According to ML-r2SCAN meta-GGA, orthorhombic Be2NBr (space group Pna2_1, orthorhombic) has an intensity of the strongest IR band of 829 km/mol.
At the ML-r2SCAN meta-GGA level, Mg3WN4 (space group R3m) shows an intensity of the strongest IR band of 2873 km/mol.
According to ML-r2SCAN meta-GGA, tetragonal magnesium gallium zirconium nitride (MgGa2ZrN4) (space group I-42m, tetragonal) has an intensity of the strongest IR band of 3549 km/mol.
According to ML-r2SCAN meta-GGA, Ba3Al10SiO20 (space group C2/m) has an intensity of the strongest IR band of 2174 km/mol.
At the ML-r2SCAN+rVV10 and r2SCAN level, orthorhombic TiOF2 (space group Pnna, orthorhombic) shows an intensity of the strongest IR band of 1103 km/mol.
According to ML-r2SCAN+rVV10 and r2SCAN, trigonal Mo3Se2S4 (space group P3m1, trigonal) has an intensity of the strongest IR band of 85 km/mol.
At the ML-r2SCAN meta-GGA level, rhombohedral Al4CdAs4Se (space group R3m, rhombohedral) shows an intensity of the strongest IR band of 1612 km/mol.
According to ML-r2SCAN+rVV10 and r2SCAN, trigonal InGeN3 (space group P-31m, trigonal) has an intensity of the strongest IR band of 1926 km/mol.
According to ML-r2SCAN+U and HSE06, orthorhombic barium nickel oxide (BaNi6O11) (space group Cmcm, orthorhombic) has an intensity of the strongest IR band of 1702 km/mol.
At the ML-r2SCAN+rVV10 and r2SCAN level, C18H13Br (space group P-1) shows an intensity of the strongest IR band of 473 km/mol.
At the ML-r2SCAN meta-GGA level, Hg2Ca2P2O (space group I4/mmm) shows an intensity of the strongest IR band of 2131 km/mol.
At the ML-r2SCAN meta-GGA level, orthorhombic Mg2AsN3 (space group Cmc2_1, orthorhombic) shows an intensity of the strongest IR band of 996 km/mol.
According to ML-r2SCAN meta-GGA, tetragonal silver gold fluoride (AgAuF4) (space group I4/mcm, tetragonal) has an intensity of the strongest IR band of 330 km/mol.
According to ML-r2SCAN meta-GGA, orthorhombic strontium indium arsenide (Sr3InAs3) (space group Pnma, orthorhombic) has an intensity of the strongest IR band of 371 km/mol.
At the ML-r2SCAN meta-GGA level, rhombohedral MoLi3O3F3 (space group R3, rhombohedral) shows an intensity of the strongest IR band of 1762 km/mol.
According to ML-r2SCAN meta-GGA, orthorhombic barium bismuth oxide (Ba2Bi2O7) (space group Imma, orthorhombic) has an intensity of the strongest IR band of 1320 km/mol.
At the ML-r2SCAN+U and HSE06 level, orthorhombic thallium chromium molybdenum oxide (TlCrMo2O8) (space group Pnma, orthorhombic) shows an intensity of the strongest IR band of 2670 km/mol.
According to ML-r2SCAN meta-GGA, monoclinic Al10Ra3GeO20 (space group C2/m, monoclinic) has an intensity of the strongest IR band of 2368 km/mol.
According to ML-r2SCAN+U and HSE06, monoclinic cobalt chromium oxide (Co3CrO8) (space group Cc, monoclinic) has an intensity of the strongest IR band of 2379 km/mol.
At the ML-r2SCAN+rVV10 and r2SCAN level, tetragonal yttrium scandium indium selenide (Y3ScIn4Se12) (space group I-42m, tetragonal) shows an intensity of the strongest IR band of 1201 km/mol.
At the ML-r2SCAN meta-GGA level, K2ZrGe2O7 (space group C2/c) shows an intensity of the strongest IR band of 1769 km/mol.
At the ML-r2SCAN+U and HSE06 level, orthorhombic Ag3Fe4Li6NaK2O12 (space group Cmme, orthorhombic) shows an intensity of the strongest IR band of 2574 km/mol.
According to ML-r2SCAN+rVV10 and r2SCAN, PdTe6Cl2 (space group P-1) has an intensity of the strongest IR band of 455 km/mol.
According to ML-r2SCAN+rVV10 and r2SCAN, BaCuAsS3 (space group Pbam) has an intensity of the strongest IR band of 382 km/mol.
At the ML-r2SCAN meta-GGA level, WN2 (space group P63/mmc) shows an intensity of the strongest IR band of 68 km/mol.
According to ML-r2SCAN+rVV10 and r2SCAN, monoclinic Be20Mg15Te21O14 (space group C2, monoclinic) has an intensity of the strongest IR band of 3282 km/mol.
At the ML-r2SCAN+rVV10 and r2SCAN level, monoclinic SnAlYBa2S7 (space group Pm, monoclinic) shows an intensity of the strongest IR band of 660 km/mol.
At the ML-r2SCAN+U and HSE06 level, orthorhombic titanium tantalum oxide (Ti2TaO4) (space group Fdd2, orthorhombic) shows an intensity of the strongest IR band of 1269 km/mol.
At the ML-r2SCAN meta-GGA level, ScNbCd3Ga2O10 (space group C2/m) shows an intensity of the strongest IR band of 2740 km/mol.
According to ML-PBEsol+U, rhombohedral mercury tin fluoride (HgSnF6) (space group R-3, rhombohedral) has an intensity of the strongest IR band of 726 km/mol.
At the ML-r2SCAN+rVV10 and r2SCAN level, K2AgInP2 (space group Ibam) shows an intensity of the strongest IR band of 669 km/mol.
According to ML-r2SCAN+rVV10 and r2SCAN, monoclinic strontium silver gallium sulfide (SrAgGaS3) (space group P2_1/m, monoclinic) has an intensity of the strongest IR band of 418 km/mol.